Machine-learning estimates, not calculations

{"formula": "aluminum oxide (Al₂O₃)", "sg": "C2/m", "case": "scandium interstitial migration, θ-phase, q=+3", "xc": "ML-estimated HSE06", "migration barrier [eV]": 1.14}
{"formula": "zinc-blende GaAs", "sg": "F-43m", "case": "Ta on Ga's site next to interstitial O", "xc": "ML-HSE06", "remark": "shallow levels aren't counted", "trap level Et − Ev (+/0) [eV]": 0.89}
{"formula": "α-quartz SiO2", "sg": "P3221", "case": "Hf on Si's site next to S on O's site", "xc": "ML-predicted HSE06", "association energy for Hf(Si)⁻ + S(O)⁰ + e⁻ ⇌ (Hf(Si)–S(O))²⁻ (isolated defects minus complex) [eV]": 1.11}
{"formula": "β-Si3N4", "sg": "P63/m", "case": "Sr on Si's site next to a vacancy of Si", "xc": "estimated HSE06", "remark": "shallow levels aren't counted", "trap level Et − Ev (+/0) [eV]": 0.62}